Approximate values from a learned model.

crystal	space group	system	method	remark	result
AlAs1−xPx (x = 0.9375)/InxAl1−xP (x = 0.6875) heterojunction (substrate: InP(001))	-	-	ML-HSE06 with spin–orbit coupling	this method failed a lab check	Ec(second layer) - Ec(first layer) 0.4 eV
Ga4SnS4	Pa-3	-	an ML model of an optimally tuned hybrid with spin-orbit coupling	-	estimated band gap Eg 3.0 eV
As43Se39Al18 glass	-	-	ML-r2SCAN with HSE06's shift	a learned potential made the glass; this method failed a lab check	estimated Tauc gap energy ET 1.5 eV
niobium tungsten boride NbWB3	Cmcm, no. 63	-	ML-DFT-r2SCAN	-	modulus of rigidity 219 GPa
Sc3SnO6	R-3	Sc and Sn on each other's sites, charge: 0	ML-DFT-r2SCAN	-	energy cost of swapping two nearby atoms -0.3 eV
Al0.58Si0.26Y0.16O0.8N0.55 glass	-	-	ML-r2SCAN with HSE06's shift	a learned potential made the glass; this method failed a lab check	estimated Tauc gap energy ET 4.7 eV
ordered Mg0.25Cd0.75S	P-43m, no. 215	Mg vacancy, in the growth regime where the defect forms most readily	ML-r2SCAN+rVV10 with HSE06 band edges	further charges may be stable	energy of defect formation with the Fermi level at the gap centre 2.2 eV
bismuth palladium oxide Bi4PdO7	Fdd2, no. 43	-	ML-DFT-r2SCAN	-	static k value 35
MgLa6O4(PO4)4	P-1, no. 2	-	ML-DFT-HSE06	without LO-TO splitting	highest phonon wavenumber at q = 0 (without LO–TO splitting) 1110 cm⁻¹
hexagonal SrCuAs (11-20) covered by rhombohedral antimony (0001)	-	-	ML-r2SCAN+rVV10 with HSE06 band edges	this method failed a lab check	Schottky barrier Φn 0.5 eV
K2TiNi2P2S10	R3c, no. 161	temp. 300 K	ML-r2SCAN+rVV10	-	κ_lat without phonon-isotope scattering 0.6 W/(m K)
Si0.71Mg0.29O1.58N0.08 glass	-	-	ML-r2SCAN with HSE06's shift	a learned potential made the glass; this method failed a lab check	estimated Tauc gap energy ET 6.1 eV
AlxGa1−xN (x = 0.3125)/In0.375Al0.5625Ga0.0625N heterojunction (substrate: GaN(10−10))	-	-	ML-HSE06 with spin–orbit coupling	this method failed a lab check	Ec(second layer) - Ec(first layer) -0.7 eV
PmBO3	Pnma, no. 62	(110) facet	ML-DFT-r2SCAN	-	surface energy per unit area 1.0 J m⁻²
vanadium iridium carbide V2IrC	R-3m, no. 166	-	ML-DFT-r2SCAN	-	ρ(300 K) 19 μΩ-cm
CaTa2IrOsPb7	Imma, no. 74	-	ML-DFT-r2SCAN	-	estimated band gap Eg 0.0 eV
gold (001) on Al-terminated vanadium aluminum carbide (0001)	-	-	ML-r2SCAN+rVV10	this method failed a lab check	interfacial cleavage energy 3.3 J m⁻²
La0.72Si0.28O1.23N0.27 glass	-	-	ML-r2SCAN+rVV10	a learned potential made the glass	mass density 5.6 g cm⁻³
rhombohedral lanthanum aluminate (11-20)/orthorhombic yttrium orthoferrite (100) heterostructure	-	-	ML-r2SCAN+rVV10 with HSE06 band edges	-	Ev(film) - Ev(substrate) -0.5 eV
amorphous Si57Al39P4 oxide	-	-	ML-DFT-r2SCAN	a learned potential made the glass	static dielectric constant ε0 5.0
tin telluride SnTe	Pnma, no. 62	Te self-interstitial, in the growth regime where the defect forms most readily	ML-r2SCAN+rVV10 with HSE06 band edges	further charges may be stable	energy of defect formation with the Fermi level at the gap centre 1.9 eV
Y2O3-ZrO2-Nb2O5-Ta2O5 glass (molar ratio 39.3:36.1:15.6:9)	-	-	ML-r2SCAN with HSE06's shift	a learned potential made the glass; this method failed a lab check	estimated Tauc gap energy ET 4.6 eV
CuSeO4	P2/c, no. 13	(010) facet	ML-DFT-r2SCAN	-	surface energy per unit area 0.4 J m⁻²
KGa3 intermetallic	I-4m2, no. 119	(107) facet	ML-r2SCAN+rVV10	-	surface energy per unit area 0.7 J m⁻²